Surrogate-model predictions

At the estimated hybrid DFT (HSE06) level, substitutional As paired with substitutional Pd (As_C–Pd_C) in C [Fd-3m, No. 227] shows a pairing energy for neutral pair from neutral constituents (positive if bound) of 3.83 eV.

According to ML-predicted hybrid DFT (HSE06), Y on Ga's site next to interstitial F in wurtzite GaN [P63mc] has a pairing energy for Y_Ga× + Fᵢ′ → (Y_Ga–Fᵢ)′ (positive if bound) of 0.76 eV.

According to ML-hybrid DFT (HSE06), Si-site As paired with C-site Au (As_Si–Au_C) in 4H-SiC [P6₃mc, No. 186] has a pairing energy for As_Si• + Au_C′′ → (As_Si–Au_C)′ (positive if bound) of 1.8 eV.

According to ML-estimated hybrid DFT (HSE06), Cu at an interstitial site paired with F at an interstitial site (Cuᵢ–Fᵢ) in rhombohedral LaAlO₃ [R-3c, No. 167] has a pairing energy for neutral pair from neutral constituents (positive if bound) of 4.76 eV.